Machine-learning estimates, not calculations

{"compound": "wurtzite BeO", "system": "B_Be-Cl_i complex", "method": "estimated HSE06", "remark": "shallow levels aren't counted", "energy of the 0/-2 transition above the valence band top [eV]": 7.73}
{"compound": "BN", "space_group": "F-43m", "system": "Na_B-V_B complex", "method": "ML-predicted HSE06", "neutral-state association energy [eV]": 3.39}
{"compound": "Si-I", "system": "defect pair of the vanadium interstitial and substitutional P", "method": "ML-estimated HSE", "binding energy Eb (P_Si (q = +1) + vanadium_i (q = 0) + e⁻ ⇌ (P_Si-vanadium_i) (q = 0), energy cost of separating the pair) [eV]": 0.51}
{"compound": "β-Ga2O3", "system": "Ga vacancy directly beside a vacancy left by a missing Ga atom", "method": "ML-predicted HSE06", "pair binding energy (v_Ga(-1) + v_Ga(+1) → v_Ga–v_Ga(0)) [eV]": 1.35}
{"compound": "4H-SiC", "system": "nearest-neighbour configuration of substitutional Al on the Si site and Co at an interstitial site", "method": "ML-predicted HSE06", "binding energy for all-neutral constituents [eV]": 3.14}
{"compound": "HfO2", "space_group": "P21/c", "system": "Si hopping via vacancies, monoclinic, on O's site, paired with a vacancy of O, charge +2", "method": "surrogate r2SCAN", "diffusion barrier [eV]": 2.67}
{"compound": "crystalline InGaZnO4, with Ga and Zn ordered in rows", "system": "Fe on Ga's site next to Li on In's site", "method": "surrogate HSE06", "remark": "shallow levels aren't counted", "transition level above valence band (-1/-2) [eV]": 1.26}
{"compound": "rhombohedral LaAlO3", "space_group": "R-3c", "system": "nearest-neighbor pair of a Ni interstitial and Cl on the O site", "method": "ML-HSE06", "binding energy (positive if they attract) (Cl_O(+1) + Ni_i(+1) → Cl_O–Ni_i(+2)) [eV]": 0.04}